a (01-12)-oriented KNaBi2S4 surface (R-3m) was studied in ML-r2SCAN+rVV10, where its surface energy equals 0.44 J/m².